Machine-learning estimates for real and hypothetical materials (not calculations).

Formula	Symmetry	Method	Remark	Result
ZrPbSi₂Se₆	P312	ML-r2SCAN+rVV10	-	rigidity modulus 16 GPa
UPbBa₂S₆	C2/m	ML-r2SCAN+rVV10	-	E_form -1.7 eV atom⁻¹
a-AlLuSiON (29.9 at.% Al, 7.9 at.% Lu, 3.7 at.% Si, 47.4 at.% O and 11.1 at.% N)	-	ML-r2SCAN+rVV10	a learned potential made the glass	density ρ 4.5 g/cm^3
LiRb₅O₂Se	P4/mmm	ML-r2SCAN+rVV10	-	effective mass of a hole (m*h) 2.9 m_e